## B$_2$CS [I$\bar{4}$2d, No. 122]
ML-DFT (r2SCAN) results
birefringence: 0.071

## Bi$_2$BaO$_4$ [Fd$\bar{3}$m, No. 227]
ML-r2SCAN and HSE06 results
birefringence: 0.002

## TaZrCdRb$_5$O$_5$F$_6$ [P4/nmm, No. 129]
ML-PBEsol+U, of the electrons alone, at long wavelengths results
birefringence: 0.164

## In2GeS4 [P-62m]
ML-r2SCAN and r2SCAN+rVV10 results
birefringence: 0.247

## Ra$_3$NF$_3$ [P1, No. 1]
ML-DFT (r2SCAN) results
birefringence: 0.129

## Li$_2$B$_2$P$_2$Se$_2$S$_7$ [P6$_3$mc, No. 186]
ML-hybrid DFT (HSE06) results
birefringence: 0.143

## Ni2P2O7 [P21/c]
ML-hybrid DFT (HSE06) results
birefringence: 0.025

## In$_2$Mn$_2$Sc$_2$CS$_6$ [P1, No. 1]
ML-DFT (r2SCAN) results
birefringence: 0.140